Machine-learning estimates, not calculations

* hafnon (hafnium silicate), complex of a Ti-on-Hf substitution and a Sr-on-Si substitution: estimated DFT-HSE06 (remark: shallow levels aren't counted) Ec − ε(2-/3-) 2.36 eV